According to ML-r²SCAN with HSE06's shift, Zr-Al-O glass (cation ratio Zr:Al = 74:26) (remark: a learned potential made the glass; this method failed a lab check) has an estimated Tauc gap of 5.22 eV. At the ML-r²SCAN with HSE06's shift level, amorphous Ge13As24Se27Si36 (remark: a learned potential made the glass; this method failed a lab check) shows an estimated Tauc gap of 1.29 eV. According to ML-r²SCAN with HSE06's shift, arsenic-tellurium-selenium glass (25 at.% As, 52 at.% Te and 23 at.% Se) (remark: a learned potential made the glass; this method failed a lab check) has an estimated Tauc gap of 0.78 eV. According to ML-r²SCAN with HSE06's shift, Si-P-Al-O glass (cation ratio Si:P:Al = 73:20:7) (remark: a learned potential made the glass; this method failed a lab check) has an estimated Tauc gap of 7.68 eV. According to ML-r²SCAN with HSE06's shift, La-Te-O glass (cation ratio La:Te = 73:27) (remark: a learned potential made the glass; this method failed a lab check) has an estimated Tauc gap of 3.84 eV. According to ML-r²SCAN with HSE06's shift, B/Al-doped SiO₂ glass (14 cation % B and 8 cation % Al) (remark: a learned potential made the glass; this method failed a lab check) has an estimated Tauc gap of 7.75 eV. According to ML-r²SCAN with HSE06's shift, amorphous Si56Ge27Ca17 oxynitride with 59% N (remark: a learned potential made the glass; this method failed a lab check) has an estimated Tauc gap of 4.29 eV. At the ML-r²SCAN with HSE06's shift level, germanium-arsenic-antimony-selenium glass (34 at.% Ge, 16 at.% As, 10 at.% Sb and 40 at.% Se) (remark: a learned potential made the glass; this method failed a lab check) shows an estimated Tauc gap of 0.80 eV. According to ML-r²SCAN with HSE06's shift, amorphous Zn35Si33Co32 oxide (remark: a learned potential made the glass; this method failed a lab check) has an estimated Tauc gap of 4.11 eV. At the ML-r²SCAN with HSE06's shift level, amorphous La52Al24Zr18Sc6 oxide (remark: a learned potential made the glass; this method failed a lab check) shows an estimated Tauc gap of 5.37 eV. At the ML-r²SCAN with HSE06's shift level, Al-La-Ti-O glass (cation ratio Al:La:Ti = 47:33:20) (remark: a learned potential made the glass; this method failed a lab check) shows an estimated Tauc gap of 4.68 eV. According to ML-r²SCAN with HSE06's shift, indium-germanium-selenium glass (5 at.% In, 6 at.% Ge and 89 at.% Se) (remark: a learned potential made the glass; this method failed a lab check) has an estimated Tauc gap of 1.45 eV. According to ML-r²SCAN with HSE06's shift, W-Zn-O glass (cation ratio W:Zn = 55:45) (remark: a learned potential made the glass; this method failed a lab check) has an estimated Tauc gap of 4.17 eV. According to ML-r²SCAN with HSE06's shift, amorphous Hf34Zr28Al21W17 oxynitride with 29% N (remark: a learned potential made the glass; this method failed a lab check) has an estimated Tauc gap of 3.41 eV. According to ML-r²SCAN with HSE06's shift, arsenic-antimony-selenium-sulfur glass (20 at.% As, 27 at.% Sb, 32 at.% Se and 21 at.% S) (remark: a learned potential made the glass; this method failed a lab check) has an estimated Tauc gap of 1.46 eV. According to ML-r²SCAN with HSE06's shift, Ta-Ba-Hf-O glass (cation ratio Ta:Ba:Hf = 58:28:14) (remark: a learned potential made the glass; this method failed a lab check) has an estimated Tauc gap of 5.02 eV. At the ML-r²SCAN with HSE06's shift level, Si-Zr-Al-Hf-O glass (cation ratio Si:Zr:Al:Hf = 40:22:19:19) (remark: a learned potential made the glass; this method failed a lab check) shows an estimated Tauc gap of 5.67 eV. At the ML-r²SCAN with HSE06's shift level, amorphous W82Lu7Y6La5 oxynitride with 32% N (remark: a learned potential made the glass; this method failed a lab check) shows an estimated Tauc gap of 3.27 eV. At the ML-r²SCAN with HSE06's shift level, gallium-germanium-antimony-tellurium glass (7 at.% Ga, 18 at.% Ge, 27 at.% Sb and 48 at.% Te) (remark: a learned potential made the glass; this method failed a lab check) shows an estimated Tauc gap of 0.51 eV. According to ML-r²SCAN with HSE06's shift, germanium-tellurium-selenium glass (15 at.% Ge, 27 at.% Te and 58 at.% Se) (remark: a learned potential made the glass; this method failed a lab check) has an estimated Tauc gap of 1.14 eV. At the ML-r²SCAN with HSE06's shift level, germanium-arsenic-phosphorus glass (20 at.% Ge, 42 at.% As and 38 at.% P) (remark: a learned potential made the glass; this method failed a lab check) shows an estimated Tauc gap of 0.99 eV. According to ML-r²SCAN with HSE06's shift, Si-Al-Zn-O glass (cation ratio Si:Al:Zn = 71:25:4) (remark: a learned potential made the glass; this method failed a lab check) has an estimated Tauc gap of 6.24 eV. At the ML-r²SCAN with HSE06's shift level, phosphorus-tellurium-selenium glass (3 at.% P, 61 at.% Te and 36 at.% Se) (remark: a learned potential made the glass; this method failed a lab check) shows an estimated Tauc gap of 0.62 eV. At the ML-r²SCAN with HSE06's shift level, tin-antimony glass (7 at.% Sn and 93 at.% Sb) (remark: a learned potential made the glass; this method failed a lab check) shows an estimated Tauc gap of 0.31 eV.